Estimated by a model fitted to DFT

the tetragonal TaRu (110)/orthorhombic SrBi2Ta2O9 (100) interface was studied in ML-estimated r²SCAN+rVV10 (remark: this method failed a lab check: work of separation), where its work of separation equals 3.4 J/m^2.
F-43m GaSb(110) on Pbcn CaB2O4(001) was studied in ML-estimated r²SCAN+rVV10, where its work of separation equals 0.3 J/m^2.
Within ML-estimated r²SCAN+rVV10, the tetragonal Nb3Si2 (100)/orthorhombic AuSn4 (110) interface is found to have a work of separation of 2.8 J/m^2.
the W (111) (Im-3m)/cubic LaNi2 (111) interface was studied in ML-estimated r²SCAN+rVV10, where its work of separation equals 3.3 J/m^2.
the cubic BaNbO3 (111)/cubic NbC (100) interface was studied in ML-estimated r²SCAN+rVV10, where its work of separation equals 2.1 J/m^2.
Within ML-estimated r²SCAN+rVV10, the orthorhombic ZrO2 (100)/rhombohedral BaGeF6 (10-10) interface is found to have a work of separation of 0.7 J/m^2.
Within ML-estimated r²SCAN+rVV10, the tetragonal HfO2 (001)/trigonal MgI2 (0001) interface is found to have a work of separation of 0.3 J/m^2.
Within ML-estimated r²SCAN+rVV10, the cubic TmIn3 (100)/rhombohedral Y2C (0001) interface is found to have a work of separation of 2.5 J/m^2.
Fd-3m ZnAl2S4(100) on Fm-3m Rb2SnCl6(100) was studied in ML-estimated r²SCAN+rVV10, where its work of separation equals 0.2 J/m^2.
the cubic Na (110)/tetragonal AlInAs2 (112) [zincblende (110)] interface was studied in ML-estimated r²SCAN+rVV10 (remark: this method failed a lab check: work of separation), where its work of separation equals 1 J/m^2.
Pnma Ru4Si3(001) on P-421m BaS3(100) was studied in ML-estimated r²SCAN+rVV10 (remark: this method failed a lab check: work of separation), where its work of separation equals 1.8 J/m^2.
Ni(001) on PdSi(011) (MnP structure) was studied in ML-estimated r²SCAN+rVV10 (remark: this method has passed no lab check, and failed one on pairs that react), where its work of separation equals 3.7 J/m^2.
Within ML-estimated r²SCAN+rVV10, the cubic NbC (100)/orthorhombic AlGaN2 (010) [wurtzite (10-10)] interface (remark: this method failed a lab check: work of separation) is found to have a work of separation of 1.6 J/m^2.
Within ML-estimated r²SCAN+rVV10, the orthorhombic CrB4 (101)/cubic Cu3NbS4 (100) interface (remark: this method failed a lab check: work of separation) is found to have a work of separation of 1.3 J/m^2.
the cubic KMgF3 (110)/orthorhombic BaCeO3 (001) interface was studied in ML-estimated r²SCAN+rVV10, where its work of separation equals 0.9 J/m^2.
Fm-3m CoSi2(111) on Im-3m Li(110) was studied in ML-estimated r²SCAN+rVV10, where its work of separation equals 2.3 J/m^2.
the hexagonal TaB2 (0001)/tetragonal Mo2N (100) interface was studied in ML-estimated r²SCAN+rVV10, where its work of separation equals 4.7 J/m^2.
the cubic RuAl (110)/rhombohedral KTbS2 (0001) interface was studied in ML-estimated r²SCAN+rVV10 (remark: this method failed a lab check: work of separation), where its work of separation equals 0.4 J/m^2.
the Al3Sc (111)–orthorhombic perovskite-structured CaSnO3 (001) interface was studied in ML-estimated r²SCAN+rVV10 (remark: this method failed a lab check: a work of adhesion's change between two substrates), where its work of separation equals 2.6 J/m^2.
Within ML-estimated r²SCAN+rVV10, the orthorhombic CuSe2 (010)/monoclinic ScNbO4 (010) interface (remark: this method failed a lab check: work of separation) is found to have a work of separation of 0.4 J/m^2.
the cubic K2PtCl6 (110)/monoclinic Ba3As14 (010) interface was studied in ML-estimated r²SCAN+rVV10, where its work of separation equals 0.6 J/m^2.
Within ML-estimated r²SCAN+rVV10, the hexagonal Pt2Si3 (10-10)/orthorhombic Y3Ge5 (001) interface is found to have a work of separation of 1.8 J/m^2.
Within ML-estimated r²SCAN+rVV10, the CuAu (101)–TiAl-terminated antiperovskite-structured Ti3AlN (111) interface (remark: this method has passed no lab check, and failed one on pairs that react) is found to have a work of separation of 3.7 J/m^2.
Within ML-estimated r²SCAN+rVV10, the cubic PdAs2 (100)/cubic CsAu (100) interface (remark: this method failed a lab check: work of separation) is found to have a work of separation of 1.1 J/m^2.
Pm-3m LuMg(100) on I4/mmm WSi2(001) was studied in ML-estimated r²SCAN+rVV10, where its work of separation equals 3.7 J/m^2.
the cubic Cu3NbSe4 (100)/orthorhombic SrHfO3 (010) interface was studied in ML-estimated r²SCAN+rVV10, where its work of separation equals 1.1 J/m^2.
the cubic LaH2 (111)/trigonal MgBe2N2 (0001) interface was studied in ML-estimated r²SCAN+rVV10 (remark: this method failed a lab check: work of separation), where its work of separation equals 0.6 J/m^2.
Within ML-estimated r²SCAN+rVV10, the tetragonal Zr3Si (100)/cubic ErMg (110) interface is found to have a work of separation of 2.6 J/m^2.
Within ML-estimated r²SCAN+rVV10, I4/mmm VNi3(112) on R-3m As(0001) is found to have a work of separation of 2 J/m^2.
Within ML-estimated r²SCAN+rVV10, the cubic TmAu (111)/hexagonal Hf (10-11) interface is found to have a work of separation of 3 J/m^2.
the cubic Be2C (111)/orthorhombic AlGaN2 (110) [wurtzite (10-10)] interface was studied in ML-estimated r²SCAN+rVV10, where its work of separation equals 2.7 J/m^2.
Within ML-estimated r²SCAN+rVV10, I41/amd Sn(101) on I-42d CdGeAs2(101) (remark: this method failed a lab check: work of separation) is found to have a work of separation of 0.7 J/m^2.